ML-r2SCAN meta-GGA predicts that MgScAl5Fe3Pt (P-62m) has an elastic stiffness C33 of 183 GPa.
ML-r2SCAN meta-GGA predicts that Ca2AgGaSb2 (P-6m2) has an elastic stiffness C33 of 51 GPa.
ML-r2SCAN meta-GGA gives LiBaB3O6 (P321) an elastic stiffness C33 of 79 GPa.
ML-r2SCAN meta-GGA predicts that Ag2SeO4 (silver(I) selenate) (Pbam) has an elastic stiffness C33 of 128 GPa.
ML-r2SCAN meta-GGA predicts that K3Nb2AgSeO6 (Cc) has an elastic stiffness C33 of 73 GPa.
ML-r2SCAN meta-GGA gives BaCaAu4In2 (R-3m) an elastic stiffness C33 of 55 GPa.
ML-r2SCAN meta-GGA predicts that Ca3Cu2In7 (R-3m) has an elastic stiffness C33 of 95 GPa.
ML-r2SCAN meta-GGA predicts that MgPtYO6 (R3) has an elastic stiffness C33 of 169 GPa.